Output of a DFT surrogate for real and hypothetical materials (not first-principles results):

We ran ML-r²SCAN on the point defect Va_Te⁰ in AuCu2Te3 (C2/m, #12) (under tellurium-rich conditions) and found that its formation energy is 1.13 eV. We ran ML-r²SCAN on a neutral Y vacancy in YTa3Co3Pt2 (C2) (Y-rich) and found that its formation energy is 3.92 eV.